Estimates from a network trained on simulations for known or invented materials (not first-principles results):

With ML-RPBE, we obtain for the (011̄2) surface of MnIr₄ intermetallic (P3m1) a ΔE_H (RPBE) of -0.48 eV.
Calculations on dilute-limit Rh incorporation in alpha-Cr with ML-r²SCAN yield an enthalpy of solution from the pure element of 0.19 eV.
With ML-r²SCAN, we obtain for SrGaP (P4/nmm) an estimated energy gap of 0.00 eV.
Calculations on a (010)-oriented Y₄GeS₄ surface (C2/m) with ML-r²SCAN yield a surface energy per unit area of 0.70 J/m².
With ML-r²SCANh, we obtain for Ni2TaN3 (Cmc21) an estimated energy gap of 1.44 eV.
With ML-r²SCAN, we obtain for the crystalline TaVN₂/amorphous ZrO₂ interface (remark: a learned potential made the glass; this method failed a lab check) an effective work function of the metal on the dielectric of 3.65 eV.
Calculations on the potassium aluminum sulfide K₃AlS₃ (C2/m) with ML-HSE yield an estimated energy gap of 4.09 eV.
With ML-r²SCAN+rVV10, we obtain for a-Y–Si–Zr–O (19.8 at.% Y, 13.6 at.% Si, 3.3 at.% Zr and 63.4 at.% O) (remark: a learned potential made the glass) a formation energy of -3.53 eV atom⁻¹.